ML estimates for possibly hypothetical materials:

Within ML-HSE06 + spin-orbit coupling, the Ga0.8125In0.1875Sb/Ga0.3125In0.6875As heterojunction, coherently strained to (110)-oriented In0.0625Al0.9375Sb (remark: this method failed a lab check) is found to have a conduction band offset of In0.6875Ga0.3125As with respect to In0.1875Ga0.8125Sb of -0.93 eV.
GeRhIrGa (F-43m) was studied in ML-r²SCAN, where its heat of formation equals -0.33 eV per atom.